Q: What does ML-r2SCAN and HSE06 give for monoclinic Cu3In2O16V4 in P2_1/c?
A: The maximum polar LO phonon wavenumber is 992 cm^-1.

Q: What does ML-r2SCAN and r2SCAN+rVV10 give for trigonal In2S4SiTe4ThZn in P-3m1?
A: The maximum polar LO phonon wavenumber is 493 cm^-1.

Q: What does ML-r2SCAN+U and HSE06 give for triclinic As3Fe2InO12 in P-1?
A: The maximum polar LO phonon wavenumber is 972 cm^-1.

Q: What does ML-r2SCAN and r2SCAN+rVV10 give for orthorhombic Cu3S2Se2Ta in Cmm2?
A: The maximum polar LO phonon wavenumber is 409 cm^-1.

Task: estimate the ML-r2SCAN+rVV10 and PBEsol+U result for monoclinic Bi2Se4V in C2/m.
Answer: maximum polar LO phonon wavenumber 228 cm^-1

Task: estimate the ML-DFT (r2SCAN) result for BaGdZnNbO6 in P1.
Answer: maximum polar LO phonon wavenumber 762 cm^-1

Task: estimate the ML-r2SCAN+rVV10 and HSE06 result for brushite (CaHPO4·2H2O).
Answer: maximum polar LO phonon wavenumber 3557 cm^-1

Task: estimate the ML-r2SCAN and HSE06 result for orthorhombic Lu4O3S6Sm2 in Fddd.
Answer: maximum polar LO phonon wavenumber 582 cm^-1

Task: estimate the ML-DFT (r2SCAN) result for cubic CaMo3O12Rb4 in Im-3m.
Answer: maximum polar LO phonon wavenumber 929 cm^-1

Q: What does ML-DFT (r2SCAN) give for orthorhombic FeH2O8S2 in Pnma?
A: The maximum polar LO phonon wavenumber is 3311 cm^-1.

Q: What does ML-DFT (r2SCAN) give for tetragonal H4K2Mg in I4/mmm?
A: The maximum polar LO phonon wavenumber is 1230 cm^-1.

Task: estimate the ML-DFT (r2SCAN) result for FeV3O9 in C2/c.
Answer: maximum polar LO phonon wavenumber 1047 cm^-1

Q: What does ML-r2SCAN and HSE06 give for monoclinic IrO6Sc2 in P2_1/c?
A: The maximum polar LO phonon wavenumber is 768 cm^-1.

Q: What does ML-r2SCAN and r2SCAN+rVV10 give for rhombohedral CsLaS2 in R-3m?
A: The maximum polar LO phonon wavenumber is 276 cm^-1.

Task: estimate the ML-r2SCAN+rVV10 and r2SCAN result for KNa3Ga4Te6 in C2/m.
Answer: maximum polar LO phonon wavenumber 246 cm^-1

Q: What does ML-r2SCAN+U and HSE06 give for Fe2GaP3O12 in P63/m?
A: The maximum polar LO phonon wavenumber is 1243 cm^-1.

Task: estimate the ML-r2SCAN+U and HSE06 result for tetragonal CrGaMgO4 in P4_122.
Answer: maximum polar LO phonon wavenumber 749 cm^-1

Q: What does ML-DFT (r2SCAN) give for BaHg7Ge4S16 in Pnma?
A: The maximum polar LO phonon wavenumber is 430 cm^-1.

Task: estimate the ML-DFT (r2SCAN) result for orthorhombic CaO5Ti2 in Pmmn.
Answer: maximum polar LO phonon wavenumber 974 cm^-1

Q: What does ML-DFT (r2SCAN) give for orthorhombic Nb2O9Te2 in Fdd2?
A: The maximum polar LO phonon wavenumber is 938 cm^-1.

Task: estimate the ML-DFT (r2SCAN) result for Na2PbHgF8 in P2/m.
Answer: maximum polar LO phonon wavenumber 550 cm^-1

Task: estimate the ML-DFT (r2SCAN) result for tetragonal BSeSi2 in I-42d.
Answer: maximum polar LO phonon wavenumber 784 cm^-1

Q: What does ML-r2SCAN and HSE06 give for monoclinic BiMnRbS3 in Cm?
A: The maximum polar LO phonon wavenumber is 342 cm^-1.

Q: What does ML-DFT (r2SCAN) give for orthorhombic Ba2Ge5N8 in Pmn2_1?
A: The maximum polar LO phonon wavenumber is 926 cm^-1.

Task: estimate the ML-DFT (r2SCAN) result for KMoO3F in P21/m.
Answer: maximum polar LO phonon wavenumber 1025 cm^-1

Q: What does ML-DFT (r2SCAN) give for tetragonal HfO7PbTiZn2 in I-42d?
A: The maximum polar LO phonon wavenumber is 784 cm^-1.

Q: What does ML-r2SCAN+rVV10 and r2SCAN give for orthorhombic C9H12N4S2 in I222?
A: The maximum polar LO phonon wavenumber is 3408 cm^-1.

Task: estimate the ML-r2SCAN+rVV10 and r2SCAN result for rhombohedral As8K3P3S3Se9 in R-3m.
Answer: maximum polar LO phonon wavenumber 484 cm^-1

Q: What does ML-r2SCAN and r2SCAN+rVV10 give for alpha-BeBr2?
A: The maximum polar LO phonon wavenumber is 565 cm^-1.

Q: What does ML-r2SCAN and r2SCAN+rVV10 give for cubic Br6Rb2Te in Fm-3m?
A: The maximum polar LO phonon wavenumber is 222 cm^-1.

Q: What does ML-DFT (r2SCAN) give for K2Li(NH2)3 in P42/m?
A: The maximum polar LO phonon wavenumber is 3366 cm^-1.

Task: estimate the ML-DFT (r2SCAN) result for rhombohedral NdO2Rb in R-3m.
Answer: maximum polar LO phonon wavenumber 481 cm^-1